Surrogate-model predictions

| Formula | Theory | Remark | Work of separation (WoS) [J/m2] |
|---|---|---|---|
| Pd2B(010)/rhombohedral Al2O3(01-12) | ML-estimated r2SCAN+rVV10 | this method failed a lab check: work of separation | 1.18 |
| NiMnSb(111)/Ru(0001) | ML-estimated r2SCAN+rVV10 | - | 4.01 |
| SnF3(100)/TiNiSn(110) | ML-estimated r2SCAN+rVV10 | - | 0.94 |
| ZnSnP2(110)/Sr2Ta2O7(010) | ML-estimated r2SCAN+rVV10 | - | 0.8 |
| Pm-3m TbZn(110) on Fm-3m TaC(100) | ML-estimated r2SCAN+rVV10 | - | 2.38 |
| OsAl2(110)/CaMg2Sb2(0001) | ML-estimated r2SCAN+rVV10 | - | 1.71 |
| Zr3O(10-11)/TaAs(103) | ML-estimated r2SCAN+rVV10 | - | 2.79 |
| Ag(110)/Co2MnGa(110) | ML-estimated r2SCAN+rVV10 | - | 2.63 |
| CuTe(001)/ThOS(001) | ML-estimated r2SCAN+rVV10 | this method failed a lab check: work of separation | 0.36 |
| P42/mnm MoO2(101) on I4/mmm NbPd3(112) | ML-estimated r2SCAN+rVV10 | - | 3.09 |
| LuIr2(110)/fcc Co(110) | ML-estimated r2SCAN+rVV10 | - | 3.66 |
| Pt2Si(112)/Mn2Au(001) | ML-estimated r2SCAN+rVV10 | - | 3.27 |